ML-r2SCAN+rVV10 predicts that CaRuPbCl₆ [P-1, No. 2] has an E_f of -1.56 eV atom⁻¹.
ML-r2SCAN+rVV10 predicts that Ni(111) on Nb-ended Nb2AlC(0001) (211 MAX structure) (remark: this method failed a lab check) has a work of separation W_sep of 5.38 J m-2.